About these data: all values are estimated by a machine-learned model of the named method and are neither calculated nor measured. Some random noise has been added.

The value we adopt for the estimated HSE06 pairwise binding energy of a single In atom replacing Cu and one Ag atom in an interstitial position in adjacent positions in the cuprite Cu2O lattice (remark: all defects neutral) is 0.9 eV.
Within the estimated r2SCAN+rVV10 approximation, the work of separation after relaxation for the Mo(110)/Sr-ended orthorhombic perovskite-type SrHfO3(010) interface after the addition of an amount of N equivalent to 1/4 ML (remark: this method failed a lab check: a work of adhesion's change between two substrates) takes the value 0.9 J/m².
For the pairwise binding energy of the centre in monolayer MoSe2 resulting from the capture of an adsorbed Pt atom by the Mo vacancy (remark: all defects neutral), estimated HSE06 yields about 4.9 eV.
In the estimated r2SCAN description of a single Mo interstitial at the interface of Os (hcp) on SiGe(001) (remark: an idealized interface), the solute segregation energy (energy with the dopant at its preferred interface site less that with it in the semiconductor) is about -2.1 eV.
The predicted work of separation after relaxation for the Sb(0001)/Si-ended W5Si3(110) (W5Si3 structure) interface with a sheet density of 1.2e15 S atoms per cm² (remark: not checked against measurements), using estimated r2SCAN, is about 0.4 J/m².
Estimated HSE06 pair dissociation energy (energy needed to split the neutral pair into isolated neutral defects) for Ge substituting for Ga and H substituting for O on neighbouring sites in β-Ga2O3: 1.08 eV.
In estimated r2SCAN, the dopant segregation energy associated with the Ru_i defect placed at the ZrGe (FeB type)-on-Ge(001) interface (remark: an idealized interface) is -3.1 eV.
Property: best-site segregation energy (interface minus semiconductor interior); system: C substituting for Si at the junction of NiGe (MnP type) and Si(110) (remark: an idealized interface); estimated r2SCAN value: about -0.6 eV.
Estimated r2SCAN+rVV10 predicts the relaxed work of separation for the Ta(110)/TiAl-ended antiperovskite-type Ti3AlN(001) stack with O at a dose of 8.9e14 cm^-2 between the layers (remark: this method has passed no lab check, and failed one on pairs that react) to be about 2.3 J/m2.
Evaluating the pair binding strength (energy by which the neutral pair lies below its separate neutral constituents) for a pair of adjacent defects in diamond comprising a vacant lattice site and one Ti atom in place of a host C atom with estimated HSE06 gives about 7.1 eV.
Result for the ZrGe (FeB type)/Ge(111) heterointerface hosting a substitutional Zn atom (remark: an idealized interface), estimated r2SCAN level, solute segregation energy (energy with the dopant at its preferred interface site less that with it in the semiconductor): about -1.0 eV.
